ML-r2SCAN+U predicts that Np2Zn4Sn6O21 (P1) has a hole mass of 10.4 m_e.
ML-r2SCAN+rVV10 predicts that a-B0.59Mg0.41O1.3 (remark: a learned potential made the glass) has a density of 2.48 g/cm³.
ML-r2SCAN meta-GGA predicts that K3BiPa2O9 (P-3m1) has a mean electron mass of 1.19 m_e.
ML-r2SCAN with HSE06 band edges gives AlGaN2(0001) covered by AuIn2 (remark: this method failed a lab check) an electron barrier of 1.41 eV.